Estimates for ideal, clean interfaces

Compound; Theory; Remark; Work of separation [J/m²]
hexagonal Sc5Ge3(0001) grown on hexagonal PbI2(0001) [4H polytype]; ML-r2SCAN+rVV10; this method failed a lab check: work of separation; 1.43
β-W(100) grown on cubic CsPbCl3(100); ML-r2SCAN+rVV10; this method failed a lab check: work of separation; 1.49